# Output of a DFT surrogate

Q: What does ML-r²SCAN+rVV10 give for O12H13In2N (P-3m1)?
A: The conduction-band effective mass is 0.55 mₑ.

Task: estimate the ML-r²SCAN+rVV10 result for P63/mmc Tm(0001) on Fd-3m YPt2(111) (remark: this method failed a lab check).
Answer: work of separation 3.73 J/m2